Estimated by a model fitted to DFT

| crystal | functional | remark | work of interfacial separation [J m⁻²] |
|---|---|---|---|
| TiN(100) [Fm-3m]/CuS2(100) [Pa-3] stack | ML-r2SCAN+rVV10 | - | 1.34 |
| Ti3InN(110) [Pm-3m]/ZrH2(101) [I4/mmm] stack | ML-r2SCAN+rVV10 | - | 3 |
| I4/mcm Ir3Si(101) on Cmce KO(111) | ML-r2SCAN+rVV10 | this method failed a lab check: work of separation | 0.67 |
| YSi2(001) [I41/amd]/FePt(101) [P4/mmm] stack | ML-r2SCAN+rVV10 | - | 3.13 |
| Co(0001) [P63/mmc]/VB(010) [Cmcm] stack | ML-r2SCAN+rVV10 | - | 6.04 |
| Pm-3m ScPt(110) on P-3m1 Nd2O2Se(01-11) | ML-r2SCAN+rVV10 | this method failed a lab check: work of separation | 1.23 |
| HoTe(100) [Fm-3m]/La2O2S(01-11) [P-3m1] stack | ML-r2SCAN+rVV10 | this method failed a lab check: work of separation | 0.75 |
| Pnma MoGe2(001) on P63/mmc Pm(0001) | ML-r2SCAN+rVV10 | - | 3 |
| Mo3Ge(100) [Pm-3n]/FeRh(110) [Pm-3m] stack | ML-r2SCAN+rVV10 | - | 4 |
| Sn(110) [I41/amd]/ZnTe(110) [F-43m] stack | ML-r2SCAN+rVV10 | this method failed a lab check: work of separation | 0.62 |
| C2/m Ni3Sn4(001) on P63/mmc Hf(10-11) | ML-r2SCAN+rVV10 | - | 3.36 |
| Pa-3 MgTe2(100) on Fm-3m Rb2O(100) | ML-r2SCAN+rVV10 | - | 0.4 |
| Ti2InN(0001) [P63/mmc]/YAlO3(110) [Pnma] stack | ML-r2SCAN+rVV10 | this method failed a lab check: work of separation | 2.43 |
| Mo2N(101) [I41/amd]/RbTbSe2(10-14) [R-3m] stack | ML-r2SCAN+rVV10 | this method failed a lab check: work of separation | 1.8 |
| GaAs(110) [F-43m]/CaGa2As2(11-20) [R-3m] stack | ML-r2SCAN+rVV10 | - | 0.85 |
| ScSb(100) [Fm-3m]/YSi2(001) [I41/amd] stack | ML-r2SCAN+rVV10 | - | 1.18 |
| BaAgSb(10-10) [P63/mmc]/Na2Te(110) [Fm-3m] stack | ML-r2SCAN+rVV10 | - | 0.46 |
| Pa-3 PdAs2(100) on Fm-3m CdO(100) | ML-r2SCAN+rVV10 | this method failed a lab check: work of separation | 0.97 |
| P6/mmm HfB2(0001) on P63/mmc Ti2AlC(0001) | ML-r2SCAN+rVV10 | - | 8.56 |
| ScGe2(010) [Cmcm]/Nb3Te(110) [Pm-3n] stack | ML-r2SCAN+rVV10 | - | 4.42 |
| W(100) [Im-3m]/SnO2(100) [P42/mnm] stack | ML-r2SCAN+rVV10 | this method failed a lab check: work of separation | 3.88 |
| Fddd InOF(101) on C2/m BaBiO3(010) | ML-r2SCAN+rVV10 | - | 1.49 |
| Pt2Ge(11-21) [P-62m]/MnTiO3(01-12) [R-3] stack | ML-r2SCAN+rVV10 | this method failed a lab check: work of separation | 1.42 |
| P4/mmm TiAl(001) on P63/m Si3N4(11-20) | ML-r2SCAN+rVV10 | this method failed a lab check: work of separation | 4.01 |
| P63/mmc La(0001) on Pm-3m HoRh(110) | ML-r2SCAN+rVV10 | - | 2.29 |
| Pm-3m Ti3AlC(111) on Pn-3m Cu2O(111) | ML-r2SCAN+rVV10 | this method failed a lab check: work of separation | 4.4 |
| Ag(100) [Fm-3m]/IrF3(10-14) [R-3c] stack | ML-r2SCAN+rVV10 | this method failed a lab check: work of separation | 2.18 |
| Nb2C(011) [Pnma]/NiSi2(110) [Fm-3m] stack | ML-r2SCAN+rVV10 | - | 2.59 |
| SrMg(100) [Pm-3m]/CuTe(001) [Pmmn] stack | ML-r2SCAN+rVV10 | - | 1.62 |
| Ta4N5(100) [I4/m]/LiPd(10-11) [P-6m2] stack | ML-r2SCAN+rVV10 | - | 2.34 |
| Pm-3m TiTc(100) on I41/a SrZnF4(001) | ML-r2SCAN+rVV10 | this method failed a lab check: work of separation | 1.34 |
| I4/mmm WSi2(001) on Fm-3m Ag(110) | ML-r2SCAN+rVV10 | - | 2.26 |